Within ML-r2SCAN, AlAuCu (No. 189) is found to have an estimated energy gap including spin-orbit interaction of 0.00 eV.